sodium lithium manganese oxide (Na₆Li₂MnO₆) (space group No. 148), (14-50) surface
functional: ML-DFT (r2SCAN)
surface formation energy: 0.64 J/m²

cesium potassium niobium oxide (CsK₂Nb₃O₉) (space group No. 99), (102) surface
functional: ML-DFT (r2SCAN)
surface formation energy: 0.84 J/m²

ScZn₈Si₇Bi₁₆ (space group No. 82), (001) surface
functional: ML-DFT (r2SCAN)
surface formation energy: 0.45 J/m²

Sr₇GaClO₉ (space group No. 129), (112) surface
functional: ML-DFT (r2SCAN)
surface formation energy: 0.86 J/m²

Mn-Rh-Hg compound MnRh₂Hg (space group No. 11), (001) surface
functional: ML-DFT (r2SCAN)
surface formation energy: 0.87 J/m²

Ca₂Ni₂AsPO₈ (space group No. 14), (010) surface
functional: ML-DFT (r2SCAN)
surface formation energy: 0.87 J/m²

barium silver neptunium sulfide (Ba₂Ag₂NpS₅) (space group No. 12), (111) surface
functional: ML-r2SCAN+rVV10
surface formation energy: 0.66 J/m²

hafnium beryllium carbide (Hf₂Be₂C₃) (space group No. 166), (11-26) surface
functional: ML-DFT (r2SCAN)
surface formation energy: 1.94 J/m²

copper titanium sulfide (CuTi₄S₈) (space group No. 216), (111) surface
functional: ML-DFT (r2SCAN)
surface formation energy: 0.48 J/m²

GaAs (gallium arsenide) (space group No. 216), (100) surface
functional: ML-r2SCAN+rVV10
surface formation energy: 1.12 J/m²

GdSF (gadolinium fluorosulfide) (space group No. 87), (001) surface
functional: ML-r2SCAN+rVV10
surface formation energy: 0.77 J/m²

calcium beryllium cadmium phosphide (CaBeCdP₂) (space group No. 156), (11-20) surface
functional: ML-DFT (r2SCAN)
surface formation energy: 0.77 J/m²